Formula, Symmetry, Functional, Rigidity modulus [GPa]
triclinic NaNp₄O₁₂, P1̄, ML-r2SCAN+U, 36.0
hexagonal Na₂Mo₉W₆N₁₂, P6̄2m, ML-r²SCAN, 136